# A fitted model's guesses for known or invented materials

Within ML-HSE06, of the electrons alone, at long wavelengths, SrSi2P2 in P6_3/mmc, No. 194 is found to have an index of refraction (n) of 3.1.
La2Mg4Bi2WO14 in P4/nmm, No. 129 was studied in ML-HSE06, where its index of refraction (n) equals 2.1.
Within ML-r2SCAN, the scandium copper molybdenum oxide ScCuMo2O8 in P-1, No. 2 is found to have an index of refraction (n) of 2.5.
Ba2Mg3BeAs4O16 in R-3m, No. 166 was studied in ML-HSE06, on the structure from r²SCAN+U, of the electrons alone, at long wavelengths, where its index of refraction (n) equals 1.7.
Within ML-r2SCAN, Ba2Ag4Te3Se in P-4, No. 81 is found to have an index of refraction (n) of 2.8.
Within ML-HSE06, the lead zirconium fluoride PbZrF6 in R-3, No. 148 is found to have an index of refraction (n) of 1.53.
Within ML-HSE06, BiTeI in P63mc is found to have an index of refraction (n) of 3.1.
n = 3 Ruddlesden–Popper Sr4Ti3O10 was studied in ML-r²SCAN, of the electrons alone, at long wavelengths, where its index of refraction (n) equals 2.3.
Within ML-r²SCAN and r²SCAN+rVV10, In7AlP8 in F-43m is found to have an index of refraction (n) of 3.0.
Within ML-r²SCAN+U and HSE06, the cesium thallium iron fluoride Cs2TlFeF6 in Fm-3m, No. 225 is found to have an index of refraction (n) of 1.62.
the lithium sodium sulfide LiNaS in Pnma, No. 62 was studied in ML-r²SCAN and r²SCAN+rVV10, where its index of refraction (n) equals 1.9.
Li11HfGeO9 in P21 was studied in ML-HSE06, where its index of refraction (n) equals 1.8.
the cesium tungsten chloride Cs2WCl6 in I4/mmm, No. 139 was studied in ML-HSE06, where its index of refraction (n) equals 1.8.
BaCa2Ge3O9 in P-1 was studied in ML-r2SCAN, where its index of refraction (n) equals 1.8.
Within ML-r²SCAN+U and HSE06, the mercury manganese oxide HgMn3O7 in R-3, No. 148 is found to have an index of refraction (n) of 2.4.
TiNi(BO3)2 in R-3, No. 148 was studied in ML-HSE06, on the structure from r²SCAN+U, of the electrons alone, at long wavelengths, where its index of refraction (n) equals 2.0.